Surrogate-model predictions

- rhombohedral LaAlO3, antimony in place of one aluminum atom paired with a titanium atom occupying a lanthanum site: ML-predicted HSE06 (remark: shallow levels aren't counted) 0/-1 ionization level above the VBM 4.59 eV
- monoclinic HfO2, Si substituting for Hf paired with a single C interstitial at nearest-neighbour distance: estimated HSE06 (remark: shallow levels aren't counted) transition level for 0/-2 relative to the VBM 3.72 eV
- InGaZnO4 in P2/m, O in place of one Ga atom paired with substitutional Sn on the In sublattice, an ordered alloy: surrogate HSE06 (remark: shallow levels aren't counted) transition level above valence band (+2/+1) 1.92 eV
- germanium, one Zn atom in place of a host Ge atom immediately neighbouring substitutional Sn on the Ge site: ML-estimated HSE06 (remark: shallow levels aren't counted) transition level for -1/-2 relative to the VBM 0.18 eV
- cubic diamond (C), C_i interstitial beside Ag replacing a C atom: surrogate HSE06 (remark: shallow levels aren't counted) thermodynamic +2/+1 level above the valence band 0.12 eV
- 4H-SiC, nearest-neighbor pair of silicon at a carbon site and bismuth replacing a carbon atom: estimated HSE06 (remark: shallow levels aren't counted) transition level for +3/+2 relative to the VBM 0.14 eV
- zinc-blende SiGe, Ba atom occupying a Ge site paired with a C atom occupying a Si site, an ordered alloy: ML-predicted HSE06 (remark: shallow levels aren't counted) transition level above valence band (-1/-2) 1.04 eV
- wurtzite GaN in P63mc, complex of the N vacancy and a Co_i interstitial: ML-estimated HSE06 (remark: shallow levels aren't counted) transition level above valence band (+3/+2) 0.65 eV